Formula; Space group; System; Functional; Remark; Result
Ca2ZrTiSi2O10; P-1; Sn on Zr's site; ML-r2SCAN with HSE06 band edges; further charges may be stable; acceptor level (0/−) above Ev 4.62 eV
P4Ti; C2/c; -; ML-HSE; -; predicted energy band gap 0.00 eV
TiAl2 on 4H-SiC(000-1); -; -; ML-r²SCAN; -; interface energy 1.60 J m-2
AsCdInS; R3m; -; ML-r2SCAN+rVV10; -; compression modulus 60 GPa
CdCu2S2SiTe2; Fmm2; carbon substituting for sulfur (C_S), defect formation energy minimized over growth conditions; ML-r2SCAN with HSE06 band edges; further charges may be stable; defect formation energy E^f for a mid-gap Fermi level 3.10 eV
silver(II) fluorosulfate (AgS2O6F2); P4/n; -; ML-HSE; -; predicted energy band gap 2.04 eV
CdPt6U; P63mc; -; ML-r²SCAN; -; modulus of rigidity (G) 59 GPa
MgAl2SiO6; Pbcm; -; ML-r²SCAN; -; electronic part of the relative permittivity at the r²SCAN level 2.85
Mg2La on CdZnTe2(110); -; -; ML-r²SCAN; -; interface energy -1.24 J m-2
F5OVZn; P-1; -; ML-r2SCAN+U; -; E_form -2.70 eV/atom
Pd(001) in contact with rock salt-type TaC(110); -; -; ML-r2SCAN+rVV10; this method failed a lab check; work of interfacial separation per unit area 4.53 J m-2
amorphous Ge-Sn-Ga-O (cation ratio Ge:Sn:Ga = 62:28:10); -; -; ML-r²SCAN; a learned potential made the glass; static dielectric constant 9.1